According to ML-r2SCAN+rVV10, Cu4MoWS8 (P2/c) (at 300 K) has an isotopically pure lattice thermal conductivity of 4 W/(m K).

At the ML-r2SCAN meta-GGA level, CaBi2Y2O7 (R32) (at 300 K) shows an isotopically pure lattice thermal conductivity of 2.9 W/(m K).

According to ML-r2SCAN+rVV10, CuCd2AlTe4 (I-42m) (temperature: 300) has a mean lattice thermal conductivity with one isotope of each element at 300 K by the Boltzmann equation in r2SCAN of 4 W/(m K).

At the ML-r2SCAN meta-GGA level, ClO2F (P212121) (at 300 K) shows an isotopically pure lattice thermal conductivity of 1.1 W/(m K).

According to ML-r2SCAN meta-GGA, ThHfN2Te (P2_1/m) (temperature: 300) has a mean lattice thermal conductivity with one isotope of each element at 300 K by the Boltzmann equation in r2SCAN of 7 W/(m K).

At the ML-r2SCAN meta-GGA level, Ba6ScNbIr9O28 (P2/c) shows a mean lattice thermal conductivity with one isotope of each element at 300 K by the Boltzmann equation in r2SCAN of 3 W/(m K).

At the ML-r2SCAN+U level, Na2Mo4O3F15 (P1) (at 300 K) shows an isotopically pure lattice thermal conductivity of 1.1 W/(m K).

According to ML-r2SCAN+rVV10, CdMgGeO4 (Pnma) has a mean lattice thermal conductivity with one isotope of each element at 300 K by the Boltzmann equation in r2SCAN of 5 W/(m K).